KSn₃SbTe₅ (R3m, rhombohedral) was studied in ML-r2SCAN+rVV10, where its hole effective mass in the ab plane equals 0.278 m₀.

Within ML-r2SCAN+rVV10, Cs₂PtI₂F₄ (I4/mmm, tetragonal) is found to have a hole effective mass in the ab plane of 2.55 m₀.

NaSn₂(AsO₄)₃ (R3̄c, rhombohedral) was studied in ML-DFT-r2SCAN, where its hole effective mass in the ab plane equals 2.07 m₀.

Within ML-DFT-r2SCAN, Rb₂GeTeO₆ (R3, rhombohedral) is found to have a hole effective mass in the ab plane of 10.7 m₀.

Within ML-r2SCAN+rVV10, K2Pd(OH)6 (P-3) is found to have a hole effective mass in the ab plane of 7.5 m₀.

HgCaTe₂ (I4̄2d, tetragonal) was studied in ML-r2SCAN+rVV10, where its hole effective mass in the ab plane equals 1.49 m₀.

Within ML-DFT-r2SCAN, RbTl(HF2)2 (I422) is found to have a hole effective mass in the ab plane of 1.42 m₀.

Within ML-r2SCAN+rVV10, CsSn₂I₅ (I4/mcm, tetragonal) is found to have a hole effective mass in the ab plane of 1.18 m₀.

NF₄NO₃ (P4̄2₁m, tetragonal) was studied in ML-r2SCAN+rVV10, where its hole effective mass in the ab plane equals 19.9 m₀.

Cd3PaCl8 (R-3m) was studied in ML-r2SCAN+U+rVV10, where its hole effective mass in the ab plane equals 15.0 m₀.

Within ML-r2SCAN+rVV10, InNiSe₃ (P3̄1m, trigonal) is found to have a hole effective mass in the ab plane of 1.23 m₀.

Ca₂Ga₃CrO₈ (R3̄m, rhombohedral) was studied in ML-r2SCAN+U, where its hole effective mass in the ab plane equals 9.2 m₀.

Within ML-r2SCAN+rVV10, CsAcPo₂ (R3̄m, rhombohedral) is found to have a hole effective mass in the ab plane of 0.59 m₀.

LaIClF (R3m) was studied in ML-r2SCAN+rVV10, where its hole effective mass in the ab plane equals 1.37 m₀.

Ca₃Ge₄ (P6₃/m, hexagonal) was studied in ML-DFT-r2SCAN, where its hole effective mass in the ab plane equals 1.60 m₀.

Within ML-r2SCAN+U+rVV10, Mg₂AtF₃ (P3̄m1, trigonal) is found to have a hole effective mass in the ab plane of 0.63 m₀.

Within ML-DFT-r2SCAN, Na₂BaMg(PO₄)₂ (P3̄, trigonal) is found to have a hole effective mass in the ab plane of 6.7 m₀.

Within ML-r2SCAN+rVV10, AgGa₃As₂Te₂ (P4̄m2, tetragonal) is found to have a hole effective mass in the ab plane of 0.36 m₀.

Lu2TeO6 (P321) was studied in ML-DFT-r2SCAN, where its hole effective mass in the ab plane equals 11.4 m₀.

SrW4O8 (R-3m) was studied in ML-r2SCAN+U, where its hole effective mass in the ab plane equals 0.95 m₀.

Within ML-DFT-r2SCAN, BaSnF6 (R-3) is found to have a hole effective mass in the ab plane of 9.3 m₀.

YZr₆HCBr₁₄ (P6₃/mmc, hexagonal) was studied in ML-r2SCAN+rVV10, where its hole effective mass in the ab plane equals 4.9 m₀.

CeMoSbO₆ (P3̄1c, trigonal) was studied in ML-r2SCAN+U, where its hole effective mass in the ab plane equals 6.0 m₀.

Cs₃Li₂Br₂Cl₃ (I4/mmm, tetragonal) was studied in ML-r2SCAN+rVV10, where its hole effective mass in the ab plane equals 2.32 m₀.